Output of a DFT surrogate for real and hypothetical materials (not calculations):

NaPb2PuO6 [R3] by ML-DFT (r2SCAN) => ε_∞ (r2SCAN) 5.90
Nb2RuPtSn2 [I-42d] by ML-DFT (r2SCAN) => ion-clamped dielectric constant 21.3